Values estimated by a neural network for materials that may not exist (not simulated directly):

A Mg atom occupying a Sc lattice site in rhombohedral Sc₃IrO₆ (space group R-3, #148) was studied in an ML model of the study of a defect (r2SCAN, against HSE06's band edges, with one trapped carrier's self-interaction removed) (remark: further charges may be stable), where its defect's formation energy in mid-gap, under the growth that favours it equals -1.0 eV. A S atom occupying an O lattice site in monoclinic Cs₂WO₄ (space group C2, #5) was studied in an ML model of the study of a defect (r2SCAN, against HSE06's band edges) (remark: further charges may be stable), where its defect's formation energy in mid-gap, under the growth that favours it equals 1.0 eV. Within ML-r2SCAN+rVV10 with HSE06 band edges, C on Gd's site in GdTa3O6 (space group P6322) (in the growth that favours it most) (remark: further charges may be stable) is found to have a formation energy with Fermi level in mid gap of 4.1 eV. Within ML-r2SCAN+rVV10 with HSE06 band edges, Se on Li's site in Li8ThSe6 (space group R-3) (in the growth that favours it most) (remark: further charges may be stable) is found to have a formation energy with Fermi level in mid gap of 1.7 eV. A Te interstitial in trigonal MoAs₂Te₂ (space group P3m1, #156) (in the growth that favours it most) was studied in ML-r2SCAN+rVV10 with HSE06 band edges (remark: further charges may be stable), where its formation energy with Fermi level in mid gap equals 3.2 eV. Within ML-r2SCAN with HSE06 band edges, Zr on Te's site in BaTeO3 (space group P21/m) (in the growth that favours it most) (remark: further charges may be stable) is found to have a formation energy with Fermi level in mid gap of 1.7 eV. Within ML-r2SCAN+rVV10 with HSE06 band edges, a Bi-site vacancy in trigonal Bi₄In₂Se₉ (space group P-3c1, #165) (in the growth that favours it most) (remark: further charges may be stable) is found to have a formation energy with Fermi level in mid gap of 0.4 eV. Within ML-r2SCAN with HSE06 band edges, a Li atom occupying a Zn lattice site in tetragonal ZnF₂ (space group P4₂/mnm, #136) (in the growth that favours it most) (remark: further charges may be stable) is found to have a formation energy with Fermi level in mid gap of -0.4 eV. Within an ML model of the study of a defect (r2SCAN, against HSE06's band edges), an Al atom occupying a Ti lattice site in cation-ordered orthorhombic ZnTiN₂ (remark: further charges may be stable) is found to have a defect's formation energy in mid-gap, under the growth that favours it of 0.5 eV. Within an ML model of the study of a defect (r2SCAN, against HSE06's band edges, with one trapped carrier's self-interaction removed), a P atom occupying a Si lattice site in cubic perovskite SrSiO₃ (remark: further charges may be stable) is found to have a defect's formation energy in mid-gap, under the growth that favours it of 1.5 eV. Within an ML model of the study of a defect (r2SCAN+rVV10, against HSE06's band edges), N at an interstitial site in cubic ordered In₀.₈₇₅Al₀.₁₂₅Sb (space group F-43m, #216) (remark: further charges may be stable) is found to have a defect's formation energy in mid-gap, under the growth that favours it of 4.2 eV. Within ML-r2SCAN with HSE06 band edges, a Pm atom occupying a La lattice site in tetragonal SrLa₂Al₂O₇ (space group I4/mmm, #139) (in the growth that favours it most) (remark: further charges may be stable) is found to have a formation energy with Fermi level in mid gap of -0.1 eV. Within ML-r2SCAN+rVV10 with HSE06 band edges, a Te antisite on the Se site in orthorhombic Cd₂HgTe₂Se (space group Cmc2₁, #36) (in the growth that favours it most) (remark: further charges may be stable) is found to have a formation energy with Fermi level in mid gap of 0.0 eV. Within ML-r2SCAN with HSE06 band edges, a Br atom occupying a Se lattice site in monoclinic YSc₃Se₆ (space group P2₁/m, #11) (in the growth that favours it most) (remark: further charges may be stable) is found to have a formation energy with Fermi level in mid gap of -0.5 eV. An Y interstitial in orthorhombic BaY₂O₄ (space group Cmcm, #63) (in the growth that favours it most) was studied in ML-r2SCAN with HSE06 band edges (remark: further charges may be stable), where its formation energy with Fermi level in mid gap equals 0.1 eV. Bi on Al's site in Be3Al2AgBiSO11 (space group P-1) (in the growth that favours it most) was studied in ML-r2SCAN with HSE06 band edges (remark: further charges may be stable), where its formation energy with Fermi level in mid gap equals 2.4 eV. A Se-site vacancy in monoclinic ordered Ba₀.₂Ca₀.₈Se (space group C2/m, #12) (in the growth that favours it most) was studied in ML-r2SCAN with HSE06 band edges (remark: further charges may be stable), where its formation energy with Fermi level in mid gap equals -0.7 eV. A Sr interstitial in orthorhombic Sr₂PO₃N (space group Pnma, #62) (in the growth that favours it most) was studied in ML-r2SCAN with HSE06 band edges (remark: further charges may be stable), where its formation energy with Fermi level in mid gap equals 5.7 eV. A S interstitial in rhombohedral CaBi₂ZrS₆ (space group R-3m, #166) (in the growth that favours it most) was studied in ML-r2SCAN+rVV10 with HSE06 band edges (remark: further charges may be stable), where its formation energy with Fermi level in mid gap equals 0.9 eV. Within ML-r2SCAN+rVV10 with HSE06 band edges, H at an interstitial site in tetragonal AgNaMgSiTe₄ (space group I-4, #82) (in the growth that favours it most) (remark: further charges may be stable) is found to have a formation energy with Fermi level in mid gap of 1.6 eV. Within ML-r2SCAN with HSE06 band edges, a Ca-site vacancy in tetragonal Cu₂CaSnSe₄ (space group I-4, #82) (in the growth that favours it most) (remark: further charges may be stable) is found to have a formation energy with Fermi level in mid gap of 1.0 eV. A Ge antisite on the F site in monoclinic Pb₂GeF₈ (space group C2/m, #12) (in the growth that favours it most) was studied in ML-r2SCAN with HSE06 band edges (remark: further charges may be stable), where its formation energy with Fermi level in mid gap equals 2.5 eV. Within an ML model of the study of a defect (r2SCAN, against HSE06's band edges), Cd on In's site in InAlP2 (space group P-4m2) (remark: further charges may be stable) is found to have a defect's formation energy in mid-gap, under the growth that favours it of 0.2 eV. Within ML-r2SCAN with HSE06 band edges, a Cl atom occupying an O lattice site in cubic ordered BaZr₀.₅Ti₀.₅O₃ (space group Fm-3m, #225) (in the growth that favours it most) (remark: further charges may be stable) is found to have a formation energy with Fermi level in mid gap of 0.8 eV.